At the ML-HSE06 with spin–orbit coupling level, In0.6875Ga0.3125As0.8125Sb0.1875/InAs0.9375Sb0.0625 on GaSb(001) (remark: this method failed a lab check) shows a hole barrier from the first layer into the second of 0.14 eV.
At the ML-HSE06 with spin–orbit coupling level, the In$_{0.75}$Al$_{0.25}$As–GaAs heterointerface grown on Al$_{0.1875}$Ga$_{0.8125}$Sb(110) (remark: this method failed a lab check) shows a hole barrier from the first layer into the second of -0.34 eV.
According to ML-r2SCAN meta-GGA, the neutral point defect V$_\text{Ni}$ in Fe$_{4}$Ni$_{15}$Ge in No. 123 (μ_Ni at the Ni-rich limit) has a formation energy of 1.47 eV.
At the ML-r²SCAN+rVV10 level, 1L MoTe$_{2}$ in contact with AuAl$_{2}$ (111) shows a unrelaxed work of separation of 0.63 J/m².
According to ML-r²SCAN+rVV10 with HSE06 band edges, P4$_{2}$/mnm IrO$_{2}$ (110) on 4H SiC (10-10) (remark: this method failed a lab check) has an electron barrier of 2.04 eV.
According to ML-r2SCAN meta-GGA, Ga9Fe3SO17 in Cm has an electronic permittivity of 4.34.
At the ML-r2SCAN meta-GGA level, a film of Hf$_{3}$Si$_{2}$ on AlGaN$_{2}$ (000-1) shows an interface energy of 0.10 J/m².
According to ML-r2SCAN meta-GGA, a neutral Ga vacancy in PdGa3 in P42/mnm (Ga-rich) has a formation energy of 0.23 eV.